| Formula | Theory | Closest atomic contact across the interface [Å] |
|---|---|---|
| film of orthorhombic strontium metavanadate (001) on trigonal gallium arsenate (01-12) | ML-r2SCAN+rVV10 | 1.86 |
| film of cubic titanium nitride (100) on orthorhombic strontium zinc oxide (001) | ML-r2SCAN+rVV10 | 1.94 |
| film of monoclinic niobium pentoxide (001) on tetragonal zinc tin arsenide (110) | ML-r2SCAN+rVV10 | 2.02 |
| film of orthorhombic bismuth indate (110) on rocksaline MgMoN2(10-12) | ML-r2SCAN+rVV10 | 1.94 |
| film of trigonal hafnium diselenide (0001) on trigonal silica(01-11) | ML-r2SCAN+rVV10 | 2.12 |
| film of α2-Ti3Al(0001) on cubic barium sulfide (100) | ML-r2SCAN+rVV10 | 2.46 |
| film of monoclinic alumina(100) on orthorhombic diniobium carbide (011) | ML-r2SCAN+rVV10 | 2.10 |
| film of cubic yttrium nitride (100) on cubic zinc sulfide (100), fit 2 | ML-r2SCAN+rVV10 | 1.97 |